Surrogate-model predictions

crystal, method, interface separation energy [J/m^2]
film of CuAu3(110) on LaRh(001), estimated r2SCAN+rVV10, 3